A fitted model's guesses for known or invented materials.

Crystal	Symmetry	Theory	Remark	Result
ZrFe$_{2}$ deposited on AlGaN$_{2}$ (0001)	-	ML-r²SCAN with HSE06 band edges	this method failed a lab check	E$_{F}$ − E$_{v}$ at the interface 2.8 eV
α-silicon nitride-structured Si$_{3}$N$_{4}$ (10−10) with a Co (0001) overlayer	-	ML-r²SCAN+rVV10	this method failed a lab check	interfacial work of adhesion (bounded above by 2γ of the metal) 2.6 J/m²
CaCu(CO3)F2	P63/m	ML-r²SCAN shifted to the HSE06 gap	-	index of refraction at 589 nm for light polarized perpendicular to the c-axis 1.7
Na$_{4}$IrPt$_{6}$Ga$_{6}$	Im-3m	ML-r2SCAN	-	DOS(E$_{F}$) 0.29 per eV per atom